ML estimates for real and hypothetical materials.

With ML-r2SCAN meta-GGA, we obtain for a crystalline IrW/Al2O3 stack, interfacial oxygen 2 nm⁻² (remark: a learned potential made the glass) a work of adhesion Wad for rigid separation of 2.23 J/m2.
With ML-r2SCAN meta-GGA, we obtain for SiO2/HfO2 (amorphous, oxide dipole layer with C/Ca = 50/50) (remark: a learned potential made the glass; this method failed a lab check; the HfO2 is largely crystalline) a threshold voltage shift of -0.766 V.
Calculations on MgRh2 in #139 with ML-r2SCAN meta-GGA yield a ΔHf of -0.31 eV/atom.
With ML-r2SCAN+rVV10, we obtain for Ir2Sn3Se3 in #148 a ΔHf of -0.52 eV/atom.
With ML-HSE06 hybrid DFT, we obtain for Si3CeO8 in #3 an estimated band-gap energy of 3.48 eV.
Calculations on the β-(In0.125Ga0.875)2O3–β-Al0.5In0.5GaO3 heterointerface on β-Ga2O3(−201) with an ML model of a dielectric-dependent hybrid + spin-orbit coupling (remark: this method failed a lab check) yield a CBO (β-Al0.5In0.5GaO3 relative to β-In0.25Ga1.75O3) of 0.14 eV.
Calculations on a neutral vacant calcium site in Au2CaAs2 in #139 (Ca-rich) with ML-r2SCAN meta-GGA yield a defect formation enthalpy ΔHf of 2.96 eV.
With ML-r2SCAN with hybrid band edges, we obtain for the N2O5/4H-SiC insulator-semiconductor interface (remark: a learned potential made the glass; this method failed a lab check) a conduction-band offset ΔEc (barrier for electrons) of 2.10 eV.
With ML-r2SCAN meta-GGA, we obtain for the Y4BSe2S(001) surface in #119 an E_surf of 0.70 J/m2.
With ML-r2SCAN+U, we obtain for MoTi2C3F21 in #2 an estimated band-gap energy of 2.08 eV.
With ML-r2SCAN meta-GGA, we obtain for HAl5Sb8 in #87 an estimated band-gap energy of 0.96 eV.
With ML-r2SCAN meta-GGA, we obtain for Ta solute in Au at 400 K an intergranular segregation free energy of -0.19 eV.
Calculations on the (0001) surface of TiPd2Ag in P63/mmc with ML-RPBE yield a DFT (RPBE) adsorption energy for O* of 0.37 eV.
Calculations on amorphous Si82P13Ba5 oxynitride with 68% N with ML-r2SCAN+rVV10 (remark: a learned potential made the glass) yield a dens. of 3.06 g/cm³.
Calculations on the (11-24) surface of BaPdAs in P63/mmc with ML-r2SCAN meta-GGA yield a WF of 3.30 eV.
With ML-r2SCAN meta-GGA, we obtain for PdIr5Ti6 in #214 a ΔHf of -0.85 eV/atom.